# Output of a DFT surrogate for possibly hypothetical materials

1. Ag4P3Se4 (P-1), (100) surface, from the bulk band edges: ML-r²SCAN ionisation energy 5.50 eV
2. In₀.₁₂₅Ga₀.₈₇₅As₀.₁₂₅Sb₀.₈₇₅/InAs₁₋ₓSbₓ (x = 0.125) interface grown on In₀.₂₅Al₀.₇₅Sb(001): ML-HSE06 + spin-orbit coupling (remark: this method failed a lab check) CBO (InAs₀.₈₇₅Sb₀.₁₂₅ relative to In₀.₁₂₅Ga₀.₈₇₅As₀.₁₂₅Sb₀.₈₇₅) -0.54 eV
3. amorphous Sc-doped Ta₂O₅ (15 cation % Sc): ML-r2SCAN+rVV10 (remark: a learned potential made the glass) formation energy E_f -3.13 eV atom⁻¹
4. In₃₁GdO₄₈ (R-3, No. 148), neutral gadolinium vacancy, Gd-rich: ML-r²SCAN defect formation energy 13.58 eV
5. a-Hf-Si-B-O (cation ratio Hf:Si:B = 53:39:8): ML-r2SCAN with HSE06's shift (remark: a learned potential made the glass; this method failed a lab check) predicted Tauc band gap 5.90 eV
6. Rh₃Co₂Zn₃Ba (I4₁/amd, No. 141): ML-r²SCAN predicted band gap Eg 0.00 eV
7. Ba3Te2As3 (C2): ML-r²SCAN mh 1.35 m_e
8. AlZr₃N₄ (Pm-3m, No. 221), (100) facet: ML-r²SCAN surface energy per unit area 1.28 J m-2
9. amorphous silicon-arsenic-sulfur (11 at.% Si, 29 at.% As and 60 at.% S): ML-r2SCAN+D3 (remark: a learned potential made the glass) energy of formation -0.26 eV atom⁻¹
10. C14H11FN2OS (P-1): ML-r2SCAN+rVV10 mh 9.4 m_e
11. C₁₀H₁₆CdN₆PbO₂ (C2/c, No. 15): ML-r2SCAN+rVV10 shear modulus of elasticity 6.4 GPa
12. Mo₄N₁₁ (P3m1, No. 156), (10-11) facet: ML-r²SCAN surface energy per unit area 1.17 J m-2